Surrogate-model predictions

When Nb on Hf's site next to Ta on Hf's site in monoclinic HfO2 [P21/c] is calculated with estimated hybrid DFT (HSE06), the E<sub>b</sub> (neutral defects, positive = bound) is 0.37 eV. When the K-C pair (K<sub>i</sub>–C<sub>i</sub>) in 4H-SiC is calculated with surrogate hybrid DFT (HSE06), the E<sub>b</sub> ((C<sub>i</sub>–K<sub>i</sub>)[+] formed from C<sub>i</sub>[0] + K<sub>i</sub>[+], positive = bound) is 0.65 eV. When the Cl-Y pair (Cl<sub>i</sub>–Y<sub>Ga</sub>) in wurtzite GaN is calculated with surrogate hybrid DFT (HSE06), the E<sub>b</sub> ((Y<sub>Ga</sub>–Cl<sub>i</sub>)[0] formed from Y<sub>Ga</sub>[0] + Cl<sub>i</sub>[0], positive = bound) is 0.47 eV. When interstitial vanadium next to interstitial Li in diamond cubic Si is calculated with ML-hybrid DFT (HSE06), the E<sub>b</sub> (Fermi energy at the conduction band edge, positive = bound) is 0.65 eV. We ran estimated hybrid DFT (HSE06) on Se on O's site next to Sn on Al's site in alpha-Al2O3 [R-3c] and found that its E<sub>b</sub> (Fermi energy at the valence band edge, positive = bound) is -1.14 eV.